Rough figures, taken from calculations and perturbed at random.

For a complex of C incorporated on the B sublattice and O incorporated on the N sublattice (CB–ON) in c-BN (remark: C_B–O_N(-3) has rearranged away from the named sites; some electrons of C_B–O_N(-3) may be the host's own), the (−/3−) CTL above the VBM at the approximate DFT (r2SCAN) level of theory is about 5.22 eV.
The table lists the approximate HSE06+SOC valence band discontinuity ΔEv (positive if higher in In0.3125Ga0.6875P) for the Ga0.6875In0.3125P/GaAs heterojunction on In0.3125Ga0.6875P(110) as -0.5 eV.
Q: What is the approximate DFT (r2SCAN) highest saddle-point energy for solute jumps for vacancy-assisted diffusion of substitutional Al on Si sites in 3C-SiC (#216, q = -2, unpaired electrons: 3) (remark: The lowest form has the vacancy as far from the guest as the definition allows, so they may repel, and be kept together only by the definition; If the spin changes on the way, to 1 unpaired electrons, the barrier in r2SCAN could be as low as 3.68 eV; If the spin changes on the way, to 1 unpaired electrons, the barrier in HSE06 could be as low as 3.61 eV)? A: 2.87 eV.
For reference, the approximate DFT (r2SCAN) change in the band offsets of AlAs relative to GaAs for P replacing As at the interface between AlAs and the GaAs(001) substrate (1.56 x 10^14 cm^-2) is about 0.0 eV.
